# Estimates from a network trained on simulations for materials that may not exist (not calculations)

Calculations on TiGa₃(101) [I4/mmm] covered by BaZnOS(010) [Cmcm] with ML-r2SCAN+rVV10 (remark: this method failed a lab check) yield a work of separation of 1.0 J/m².
Calculations on AgCl(110) [Fm3̄m] covered by Dy₂O₃(110) [Ia3̄] with ML-r2SCAN+rVV10 (remark: this method failed a lab check) yield a work of separation of 1.3 J/m².
With ML-r2SCAN+rVV10, we obtain for YSi₂(103) [I4₁/amd] covered by SnSe(010) [Cmcm] (remark: this method failed a lab check) a work of separation of 0.6 J/m².
Calculations on F-43m CdTe(100) on Fm-3m Co2MnSi(110) with ML-r2SCAN+rVV10 (remark: this method failed a lab check) yield a work of separation of 1.6 J/m².
With ML-r2SCAN+rVV10, we obtain for BaWO₄(001) [I4₁/a] covered by Sr₃P₂O₈(0001) [R3̄m] (remark: this method failed a lab check) a work of separation of 0.7 J/m².
Calculations on SrAu₂O₄(110) [I4₁/a] covered by Ta₂Si(112) [I4/mcm] with ML-r2SCAN+rVV10 (remark: this method failed a lab check) yield a work of separation of 5.7 J/m².
With ML-r2SCAN+rVV10, we obtain for Hf(101̄1) [P6₃/mmc] covered by SrO(100) [Fm3̄m] (remark: this method failed a lab check) a work of separation of 1.6 J/m².
With ML-r2SCAN+rVV10, we obtain for GeAsSe(001) [Pnna] covered by ZnS(110) [F4̄3m] (remark: this method failed a lab check) a work of separation of 0.3 J/m².
Calculations on Al(100) [Fm3̄m] covered by CuAlS₂(110) [I4̄2d] with ML-r2SCAN+rVV10 (remark: this method failed a lab check) yield a work of separation of 0.9 J/m².
With ML-r2SCAN+rVV10, we obtain for WSe₂(0001) [P6₃/mmc] covered by AlInAs₂(112) [P4̄m2] [zincblende (110)], coincidence cell 2 (remark: this method failed a lab check) a work of separation of 0.2 J/m².
With ML-r2SCAN+rVV10, we obtain for Nb₅Se₄(110) [I4/m] covered by Ni₃Si(110) [Pm3̄m] (remark: this method failed a lab check) a work of separation of 2.5 J/m².
Calculations on BiO₂(100) [C2/c] covered by Li₃NbO₄(100) [I4̄3m] with ML-r2SCAN+rVV10 (remark: this method failed a lab check) yield a work of separation of 0.6 J/m².
With ML-r2SCAN+rVV10, we obtain for Ti₂AlN(0001) [P6₃/mmc] covered by GeO₂(110) [P4₂/mnm] (remark: this method failed a lab check) a work of separation of 4.0 J/m².
Calculations on GaN(101̄0) [P6₃mc] covered by BaZnO₂(011̄2) [P3₁21] with ML-r2SCAN+rVV10 (remark: this method failed a lab check) yield a work of separation of 2.0 J/m².
With ML-r2SCAN+rVV10, we obtain for SnF₄(001) [I4/mmm] covered by TlInS₂(0001) [P6₃/mmc] (remark: this method failed a lab check) a work of separation of 0.2 J/m².
With ML-r2SCAN+rVV10, we obtain for SiO₂(001) [P4₃2₁2] covered by Ba₂CaWO₆(112) [I4/m] (remark: this method failed a lab check) a work of separation of 2.6 J/m².
Calculations on Fm-3m MgS(100) on I-42d CuGaS2(101) with ML-r2SCAN+rVV10 (remark: this method failed a lab check) yield a work of separation of 0.4 J/m².
Calculations on GeAsSe(001) [Pnna] covered by NaHoS₂(101̄1) [R3̄m] with ML-r2SCAN+rVV10 (remark: this method failed a lab check) yield a work of separation of 0.3 J/m².
Calculations on Ba₂ZnN₂(001) [I4/mmm] covered by AuSn(101̄0) [P6₃/mmc] with ML-r2SCAN+rVV10 (remark: this method failed a lab check) yield a work of separation of 1.1 J/m².
Calculations on P42/mnm Ti2N(110) on Pm-3m PbTiO3(100) with ML-r2SCAN+rVV10 (remark: this method failed a lab check) yield a work of separation of 3.8 J/m².
Calculations on Pmc21 AlGaN2(100) [wurtzite (11-20)] on P4/nmm PbClF(001) with ML-r2SCAN+rVV10 (remark: this method failed a lab check) yield a work of separation of 1.2 J/m².
Calculations on LaSF(001) [P4/nmm] covered by GaP(110) [F4̄3m] with ML-r2SCAN+rVV10 (remark: this method failed a lab check) yield a work of separation of 0.5 J/m².
Calculations on KTbS₂(0001) [R3̄m] covered by YGe₃(001) [Cmcm], coincidence cell 2 with ML-r2SCAN+rVV10 (remark: this method failed a lab check) yield a work of separation of 0.3 J/m².
Calculations on CuAlTe₂(110) [I4̄2d] covered by NaBr(100) [Fm3̄m] with ML-r2SCAN+rVV10 (remark: this method failed a lab check) yield a work of separation of 0.2 J/m².